Surrogate-model predictions

The As–Na complex (As<sub>Ga</sub>–Na<sub>Ga</sub>) in gallium arsenide was studied in ML-hybrid DFT (HSE06), where its complex binding energy (neutral defects, energy released on pairing) equals 2.25 eV.

Within ML-hybrid DFT (HSE06), the Zr–Cu complex (Zr<sub>Cu</sub>–Cu<sub>i</sub>) in cuprous oxide (Pn-3m) is found to have a complex binding energy (Zr<sub>Cu</sub><sup>×</sup> + Cu<sub>i</sub><sup>×</sup> ⇌ (Zr<sub>Cu</sub>-Cu<sub>i</sub>)<sup>×</sup>, energy released on pairing) of 1.39 eV.

Within ML-DFT (r2SCAN), Ta migration by the vacancy mechanism in SiC (F-43m) (3C, on C's site, paired with a vacancy of C, charge -1) is found to have a migration barrier of 5.22 eV.

Within ML-predicted hybrid DFT (HSE06), the Sc–Ni complex (Sc<sub>In</sub>–Ni<sub>i</sub>) in bixbyite indium oxide (Ia-3) (remark: shallow levels aren't counted) is found to have a (2+/+) double donor level above the valence band of 2.11 eV.

Within ML-estimated hybrid DFT (HSE06), the F–Ta complex (F<sub>O</sub>–Ta<sub>Zr</sub>) in ordered Hf<sub>0.5</sub>Zr<sub>0.5</sub>O<sub>2</sub> (Pc) (an ordered alloy) is found to have a complex binding energy (neutral defects, energy released on pairing) of 0.34 eV.

Within surrogate hybrid DFT (HSE06), Mo on Y's site next to N on O's site in cubic Y2O3 (Ia-3) (remark: shallow levels aren't counted) is found to have a (+/0) donor level above the valence band of 3.16 eV.

Within ML-estimated hybrid DFT (HSE06), Sc on Zr's site next to interstitial O in monoclinic ZrO2 (P21/c) (remark: shallow levels aren't counted) is found to have a (0/−) acceptor level above the valence band of 1.3 eV.

Ca on Hf's site next to interstitial Na in monoclinic HfO2 (P21/c) was studied in ML-hybrid DFT (HSE06), where its complex binding energy (Ca<sub>Hf</sub>′′ + Na<sub>i</sub><sup>•</sup> ⇌ (Ca<sub>Hf</sub>-Na<sub>i</sub>)′, energy released on pairing) equals 0.77 eV.